Learned estimates of DFT results

Calculations on Y₂MgRh₄Ge₃ (P-4m2, #115) with ML-r2SCAN yield an interband ε2 (0.75 eV) of 42.3.
With ML-r²SCAN+rVV10, we obtain for Ba2Y4Bi3N2 (I4/mmm) a unscreened plasma energy of free electrons of 1.77 eV.
With ML-r²SCAN+rVV10, we obtain for Ba2Ni3Bi4 (I4/mmm) an interband ε2 (1.5 eV) of 15.0.
Calculations on CuPd3O4 (Pnnm) with ML-r²SCAN+U yield a hole density of states mass of 3.10 m_e.